Machine-learning estimates, not calculations

Crystal; Method; Remark; Work of separation W_sep [J/m²]
trigonal MgCl2(0001)/tetragonal CsAgO(110); ML-estimated r2SCAN+rVV10; -; 0.21
hexagonal Pt2Ge(11-21)/trigonal Ag2F(01-11); ML-estimated r2SCAN+rVV10; -; 1.68
bcc Cr(110)/orthorhombic Ca2SnO4(010); ML-estimated r2SCAN+rVV10; this method failed a lab check: work of separation; 3.54
face-centered cubic Rh(110)/γ-Ca2GeO4(010); ML-estimated r2SCAN+rVV10; this method failed a lab check: work of separation; 1.29